{"compound": "triclinic La20Cd6H20S7N12O", "space_group": "P1", "method": "ML-r2SCAN+rVV10", "hole mass [m_e]": 2.73}
{"compound": "orthorhombic KAgUSe3", "space_group": "Cmcm", "method": "ML-r2SCAN+rVV10", "hole mass [m_e]": 3.6}
{"compound": "orthorhombic Ca2CdS3", "space_group": "Pmmm", "method": "ML-r2SCAN+rVV10", "hole mass [m_e]": 0.86}
{"compound": "orthorhombic LiAl2O2N", "space_group": "Cmc21", "method": "ML-r2SCAN+rVV10", "hole mass [m_e]": 3.9}
{"compound": "orthorhombic CsTlPdI4", "space_group": "Pmmm", "method": "ML-r2SCAN+rVV10", "hole mass [m_e]": 1.23}
{"compound": "TmVO3", "space_group": "Pnma", "method": "ML-r2SCAN+U+rVV10", "hole mass [m_e]": 5.8}
{"compound": "MgLa2Te4", "space_group": "Cmcm", "method": "ML-r2SCAN+rVV10", "hole mass [m_e]": 0.88}
{"compound": "monoclinic Ba3CrHf2O9", "space_group": "C2/m", "method": "ML-r2SCAN+U", "hole mass [m_e]": 4.1}
{"compound": "trigonal KNdNpCl6", "space_group": "P-31c", "method": "ML-r2SCAN+rVV10", "hole mass [m_e]": 23.6}
{"compound": "orthorhombic C28H32O4S2", "space_group": "Fmm2", "method": "ML-r2SCAN+rVV10", "hole mass [m_e]": 8.2}
{"compound": "monoclinic LiZnCl3", "space_group": "P2/m", "method": "ML-r2SCAN+rVV10", "hole mass [m_e]": 2.62}
{"compound": "triclinic Cs6Y6CoSeI14", "space_group": "P-1", "method": "ML-r2SCAN+rVV10", "hole mass [m_e]": 4.7}
{"compound": "monoclinic C4H18Al10As2", "space_group": "C2/c", "method": "ML-r2SCAN+rVV10", "hole mass [m_e]": 3.3}
{"compound": "orthorhombic Cs2FeScS4", "space_group": "Fddd", "method": "ML-r2SCAN+rVV10", "hole mass [m_e]": 3.15}
{"compound": "monoclinic Na3AgNp2Se6", "space_group": "C2/m", "method": "ML-r2SCAN+rVV10", "hole mass [m_e]": 2.74}
{"compound": "monoclinic C8H7KO2S", "space_group": "P21/c", "method": "ML-r2SCAN+rVV10", "hole mass [m_e]": 9.3}
{"compound": "trigonal N9H16O", "space_group": "P31", "method": "ML-r2SCAN+rVV10", "hole mass [m_e]": 17.4}
{"compound": "orthorhombic Sr4In2SiAg2O12", "space_group": "Cmc21", "method": "ML-r²SCAN", "hole mass [m_e]": 4.3}
{"compound": "Rb2CdO2", "space_group": "Pbcn", "method": "ML-r²SCAN", "hole mass [m_e]": 7.1}
{"compound": "monoclinic ordered CsSr0.5Ca0.5I3", "space_group": "Cc", "method": "ML-r2SCAN+rVV10", "hole mass [m_e]": 2.71}
{"compound": "rhombohedral CsYS2", "space_group": "R-3m", "method": "ML-r2SCAN+rVV10", "hole mass [m_e]": 0.97}
{"compound": "LiAgTcF6", "space_group": "P-31c", "method": "ML-r2SCAN+rVV10", "hole mass [m_e]": 8.7}
{"compound": "orthorhombic KMg2P3O10", "space_group": "Pbcn", "method": "ML-r²SCAN", "hole mass [m_e]": 9.9}
{"compound": "TlBe(NO2)3", "space_group": "R3", "method": "ML-r²SCAN", "hole mass [m_e]": 3.13}